ML estimates for materials that may not exist:

Calculations on C15H15BrO6 in P42 with ML-r2SCAN+rVV10 yield a hole mass of 11.7 m_e.